We used a machine-learned model to estimate what the named method would give for every value below; these are not calculations or measurements. Some random noise has been added.

Method: ML-estimated DFT-r2SCAN; property: segregation energy per atom (most stable interface position minus a position inside the semiconductor); structure: the N-on-Ge substitution at the interface of germanium(110) with an overlayer of Zr5Si3 (remark: an idealized interface); value: -2.56 eV.
The ML-estimated DFT-HSE06 value of the binding energy of the complex (neutral pair from neutral constituents, energy cost of separating the pair) for a Pt(Ge)-In(Ge) pair in zinc-blende SiGe (No. 216, atomically ordered alloy) is 0.06 eV.
The binding energy (positive if they attract) (between neutral defects) obtained with ML-estimated DFT-HSE06 for interstitial Al next to interstitial Hf in diamond cubic Si (Fd-3m) is 1.0 eV.
For a system consisting of a Ga–Sc defect pair (Ga_Ge–Sc_Ge) in zinc-blende SiGe (F-43m, chemically ordered alloy), the ML-estimated DFT-HSE06 binding energy Eb for neutral defects (energy cost of separating the pair) is 0.5 eV.
Note that the ML-estimated DFT-r2SCAN energy of segregation (dopant at the optimal interface site minus dopant in the semiconductor) for In substituting for Si in the interfacial region of CuGa2 (relaxed from COD 1524302)/silicon(111) (remark: an idealized interface) is -0.5 eV.
In the case of S on the Si sublattice at the plane of contact between lanthanum tristannide and SiGe(110) (remark: an idealized interface), the segregation energy (energy change on moving the dopant from inside the semiconductor to its most stable interface site) from ML-estimated DFT-r2SCAN is -3.2 eV.
The ML-estimated DFT-HSE06 number for the capture energy (drop in energy on adding one neutral interstitial to the neutral cluster) of the vacancy-centred B2V cluster in Si (silicon) after capturing O at an interstitial site is about 2.8 eV.
According to ML-estimated r2SCAN+rVV10, the relaxed work of separation (impurity left on the energetically preferred surface) for gold(111) in contact with niobium carbide (110) across an interface containing Mg at a coverage of 0.92 ML (remark: this method has passed no lab check, and failed one on pairs that react) equals 3.4 J/m^2.
We consider Al on Si's site next to Se on Si's site in zinc-blende SiGe (F-43m, an ordered alloy), for which the ML-estimated DFT-HSE06 pairing energy (neutral defects, energy released on pairing) is about 1.46 eV.
Here the association energy (neutral defects, energy released on pairing) for a defect pair of Pd incorporated on the Ge sublattice and Br incorporated on the Si sublattice (Pd_Ge–Br_Si) in zincblende SiGe (F-43m, an ordered alloy) is given by ML-estimated DFT-HSE06 as about 2.1 eV.
According to ML-estimated DFT-r2SCAN, the relaxed film-substrate work of separation for the copper(111)/diniobium carbide (01-11) interface with 2.8e14 N atoms per square centimetre (remark: not checked against measurements) equals about 1.8 J/m^2.
The ML-estimated DFT-HSE06 prediction for the binding energy E$_b$ for neutral defects (energy cost of separating the pair) of Br at the As position neighboring an interstitial F atom in gallium(III) arsenide is about 2.2 eV.
Property: binding energy (positive if they attract) (between neutral defects); system: W at the Si position neighboring an interstitial Li atom (W_Si–Li_i) in zinc-blende Si0.5Ge0.5 (an ordered alloy); ML-estimated DFT-HSE06 value: about 1.48 eV.
Within the ML-estimated DFT-HSE06 approximation, the stepwise interstitial binding energy for one Hf atom in an interstitial position trapped by a vacancy whose nearest neighbours include four Be in diamond cubic silicon (remark: all defects neutral) takes the value 2.7 eV.
If you need the film-substrate work of separation (including relaxation, with the impurity remaining on the surface where it is more stable) for the tin(100)/cobalt disilicide (111) stack with an amount of F equivalent to 1/2 ML between the layers (remark: not checked against measurements), ML-estimated DFT-r2SCAN gives 0.4 J/m^2.
